Machine-learning estimates, not calculations

Task: estimate the ML-predicted HSE06 result for a lithium atom at an interstitial site beside titanium at a hafnium site in HfO2 (Pca21).
Answer: defect-pair binding energy for Ti_Hf(0) + Li_i(+1) → Ti_Hf–Li_i(+1) 0.38 eV